Estimated by a model fitted to DFT

fluorite CaF2, Cr_i in charge state 0; surrogate r2SCAN; activation energy for migration: 0.96 eV
ZnTe, diffusing Hf interstitials in the +4 charge state, zinc-blende; ML-estimated HSE06; energy barrier for diffusion (excluding formation): 1.64 eV
TiO2 (space group I41/amd), Ta interstitial, q = +5, anatase; estimated HSE06; diffusion barrier: 2.44 eV
BAs (space group F-43m), interstitial Mn diffusion, zinc-blende, charge +2; ML-r2SCAN; kinetic barrier to long-range diffusion: 1.95 eV
α-Al2O3, interstitial C atoms, q = +2; estimated r2SCAN; long-range migration barrier: 2.9 eV
GaP (gallium(III) phosphide), interstitial vanadium diffusion, q = +4; estimated r2SCAN; migration barrier: 1.87 eV
bixbyite Y2O3, interstitially diffusing Hf in charge state +2; ML-estimated r2SCAN; energy barrier for diffusion (excluding formation): 2.06 eV
ZnO (space group P63mc), Re_int, q = +3, wurtzite; ML-r2SCAN; migration energy: 1.36 eV
SiC (space group P63mc), substitutional Cu on the C sublattice diffusing with a C vacancy, q = -2, 4H; estimated HSE06; kinetic barrier to long-range diffusion: 3.82 eV
C54 TiSi2, Ag_Si with a neighbouring V_Si; ML-predicted r2SCAN; long-range migration barrier: 1.4 eV
ZnS (space group F-43m), mobile interstitial W in the +1 charge state, zinc-blende; ML-predicted HSE06; migration barrier: 1.15 eV
TaN (space group P-6m2), vanadium migration by the vacancy mechanism, WC-type, on N's site, paired with a vacancy of N; ML-DFT (r2SCAN); migration barrier: 4.78 eV
YF3 (space group Pnma), tantalum migration by the interstitial mechanism, orthorhombic, charge +1; ML-predicted r2SCAN; migration barrier: 1.44 eV
In2O3 (space group Ia-3), interstitial selenium diffusion, bixbyite, charge 0; ML-predicted r2SCAN; rate-limiting migration barrier: 1.24 eV
zinc-blende ZnSe, Fe on interstitial sites carrying total charge +1; estimated HSE06; diffusion barrier: 0.38 eV
CdTe (space group F-43m), interstitial C diffusion, zinc-blende, charge -1; surrogate r2SCAN; migration barrier: 0.79 eV
AlAs, Mo_Al–V_Al pair with charge 0, zinc-blende; surrogate r2SCAN; hopping barrier for long-range diffusion: 2.15 eV
zinc-blende InP, +1 state of mobile interstitial Mo; ML-predicted r2SCAN; hopping barrier for long-range diffusion: 1.04 eV
β-Ga2O3, Ni_Ga–V_Ga pair with charge -2; ML-predicted HSE06; migration barrier: 2.33 eV
InGaAs2 (space group P-4m2), migration of interstitial Au, ordered zinc-blende, charge -1; ML-estimated r2SCAN; diffusion barrier: 0.58 eV
SiO2 (space group P3221), Ga in interstitial configuration in the +3 charge state, α-quartz; surrogate r2SCAN; rate-limiting migration barrier: 0.27 eV
orthorhombic Si2N2O, Zr interstitial with charge +4; surrogate r2SCAN; activation energy for migration: 1.58 eV
GeO2 (space group P3121), +4 state of C on interstitial sites, α-quartz; ML-r2SCAN; migration barrier: 1.35 eV
ZrO2 (space group P42/nmc), Fe hopping via vacancies, tetragonal, on Zr's site, paired with a vacancy of Zr, charge -5; estimated r2SCAN; kinetic barrier to long-range diffusion: 2.61 eV
C, Sb interstitial carrying total charge +1, diamond-cubic; surrogate r2SCAN; migration energy: 5.92 eV
ZrSiO4 (space group I41/amd), interstitial Sb atom [-1], zircon-type; surrogate HSE06; kinetic barrier to long-range diffusion: 0.51 eV
LaAlO3, Co interstitial, q = 0, rhombohedral; ML-estimated r2SCAN; rate-limiting migration barrier: 1.44 eV
wurtzite AlN, Cl_N-V_N pair in the +1 charge state; surrogate HSE06; activation energy for migration: 5.19 eV
fcc Rh, Au_Rh bound to a nearest-neighbour Rh vacancy; estimated r2SCAN; migration energy: 1.82 eV
fcc Al, Ni substituting Al and migrating via a Al vacancy; estimated r2SCAN; migration barrier: 0.98 eV
HfO2 (space group P21/c), Pd_int [+2], monoclinic; ML-predicted HSE06; migration barrier: 3.7 eV
MoS2, Ru in interstitial configuration, q = +2, bulk 2H; surrogate r2SCAN; long-range migration barrier: 1.44 eV